# ML estimates for known or invented materials

[ML-r²SCAN] amorphous SiO2/HfO2 with an oxide layer of 75% Ge and 25% B (remark: a learned potential made the glass; this method failed a lab check; the HfO2 is largely crystalline): threshold shift = -0.11 V
[ML-r²SCAN] KTiON in Pca2_1, No. 29, at 300 K: isotopically pure lattice thermal conductivity = 2.6 W/(m K)
[ML-r²SCAN] La3Mg2Ag3 in P6_3/mcm, No. 193: plasma frequency = 2.5 eV
[ML-HSE] Cs2NiP2 in Cmcm, No. 63: estimated band gap = 1.7 eV
[ML-r²SCAN] Ti3Fe3Cu3Pd7(310) surface in C2/m, No. 12: work function = 4.5 eV
[ML-r²SCAN] AlSb(001)/Ti3Pd5 interface: interface energy = 0.1 J/m²
[ML-r2SCAN+rVV10] amorphous 72SnO2-14MgO-14GeO2 (mol%) (remark: a learned potential made the glass): density = 6.0 g/cm³
[ML-r²SCAN] Ti2HfAg2 in Cmmm, (201) surface: work function = 4.1 eV
[ML-r²SCAN] amorphous Mg0.95Al0.05O0.44N0.39 (remark: a learned potential made the glass): static dielectric constant = 11
[ML-r2SCAN+rVV10 with HSE06 band edges] delafossite PtCoO2(0001)/trigonal Pr2O2Se(0001) (remark: this method failed a lab check; 4f levels left out): electron barrier = 1.7 eV
[ML-r²SCAN] CrW2Ga3(11-2) surface in C2/m, No. 12: work function = 4.6 eV
[ML-r²SCAN] NO2 in I4/m, No. 87: bulk modulus = 10 GPa